Output of a DFT surrogate:

ML-r2SCAN with HSE06 band edges run on monoclinic PbAl2Si2O8 [#15], oxygen-on-aluminum antisite (remark: further charges may be stable) finished: transition level above valence band (+1/0) = 1.61 eV